crystal & symmetry & theory & absorption cross section per unit volume of a small sphere in water from 700 to 1350 nm [μm²/μm³] \\
\hline
Ag2MnIn & Fm-3m & ML-r²SCAN & 4.68 \\
GaGe₃Y₂ & P6₃/mmc & ML-r²SCAN & 4.22 \\
AgLa₆Pt₂ & P3̄1m & ML-r²SCAN & 4.38 \\
Ga₂Ir₂NiSr & C2 & ML-r²SCAN & 5.01 \\